Approximate values from a learned model for real and hypothetical materials (not calculations)

We ran an ML model of a dielectric-dependent hybrid + SOC on PbTiO3/CaHf0.25Ti0.75O3 on Ba0.5Pb0.5TiO3(001) (remark: this method failed a lab check) and found that its electron barrier from the first layer into the second is 0.35 eV.